Estimates from a network trained on simulations for possibly hypothetical materials (not calculations)

Crystal & Symmetry & System & Method & Result \\
\hline
Ag$_{2}$Zn(NO$_{3}$)$_{4}$ & P$\bar{1}$, no. 2 & - & ML-r2SCAN & v$_{m}$ 1.79 km s⁻¹ \\
Ca$_{6}$VZn$_{2}$WN$_{9}$ & P$\bar{6}$m2, no. 187 & - & ML-r2SCAN & polaron-renormalised hole mass 2.37 mₑ \\
FeCuAsI & R$\bar{3}$m, no. 166 & - & ML-r2SCAN and r2SCAN+rVV10 & electronic contribution to the polarizability 17.6 Å³ per formula unit \\
As2Se5 & Fdd2 & (100) surface & ML-r2SCAN+rVV10 & filled surface-state position with respect to the VB maximum 0.276 eV \\